Calculated results with some random noise added

monoclinic hafnium dioxide, Lu on the Hf site paired with Y on the Hf site | approximate HSE06 | pairing energy for neutral defects (positive if bound) 0.97 eV